BiSrVO<sub>5</sub> in P2<sub>1</sub>/c, magnesium incorporated on the strontium sublattice (Mg<sub>Sr</sub>), at the defect's most favorable μ limit by ML-r²SCAN with HSE06 band edges (remark: further charges may be stable) → defect formation energy of the +1 charge state for E<sub>F</sub> at the valence band edge 0.51 eV
InPaO3 in Pm-3m, Y on O's site, in the growth that favours it most by ML-r²SCAN with HSE06 band edges (remark: further charges may be stable) → defect formation energy of the +1 charge state for E<sub>F</sub> at the valence band edge 3.64 eV